## Y₂RuIn₃ (space group No. 123)
ML-DFT-r2SCAN results
K0: 80 GPa

## MgPd₈Ga₂ (space group No. 12)
ML-DFT-r2SCAN results
K0: 154 GPa